Learned estimates of DFT results

Bi₀.₅Y₀.₅InO₃/KTaO₃ interface on Ba₀.₅Ca₀.₅HfO₃(001); an ML model of a dielectric-dependent hybrid + spin-orbit coupling (remark: this method failed a lab check); conduction band lineup (KTaO₃ measured from Y₀.₅Bi₀.₅InO₃): -1.1 eV
β-Ga2O3/β-Al0.75In0.5Ga0.75O3 on β-Al1.5In0.5O3(−201); an ML model of a dielectric-dependent hybrid + spin-orbit coupling (remark: this method failed a lab check); conduction band lineup (β-Al₀.₇₅In₀.₅Ga₀.₇₅O₃ measured from β-Ga₂O₃): 0.3 eV
SrZrO3/BiAl0.75Ga0.25O3 on KTaO3(001); an ML model of a dielectric-dependent hybrid + spin-orbit coupling (remark: this method failed a lab check); conduction band lineup (BiAl₀.₇₅Ga₀.₂₅O₃ measured from SrZrO₃): -1.9 eV
PbSnO₃/LaScO₃ interface on Ba₀.₅Ca₀.₅ZrO₃(001); an ML model of a dielectric-dependent hybrid + spin-orbit coupling (remark: this method failed a lab check); conduction band lineup (LaScO₃ measured from PbSnO₃): 2.6 eV
β-Ga₀.₅Al₁.₅O₃/β-AlGa₀.₅In₀.₅O₃ interface on β-Ga₂O₃(001); an ML model of a dielectric-dependent hybrid + spin-orbit coupling (remark: this method failed a lab check); conduction band lineup (β-AlIn₀.₅Ga₀.₅O₃ measured from β-Al₁.₅Ga₀.₅O₃): -1.1 eV
SrSnO3/CaZrO3 on AgTaO3(001); an ML model of a dielectric-dependent hybrid + spin-orbit coupling (remark: this method failed a lab check); conduction band lineup (CaZrO₃ measured from SrSnO₃): 1.9 eV
PbTi₀.₅Sn₀.₅O₃/LaIn₀.₅Ga₀.₅O₃ interface on KTaO₃(001); an ML model of a dielectric-dependent hybrid + spin-orbit coupling (remark: this method failed a lab check); conduction band lineup (LaGa₀.₅In₀.₅O₃ measured from PbSn₀.₅Ti₀.₅O₃): 1.3 eV
SrGe₀.₂₅Sn₀.₇₅O₃/AgTaO₃ interface on SrTiO₃(001); an ML model of a dielectric-dependent hybrid + spin-orbit coupling (remark: this method failed a lab check); conduction band lineup (AgTaO₃ measured from SrSn₀.₇₅Ge₀.₂₅O₃): 0.1 eV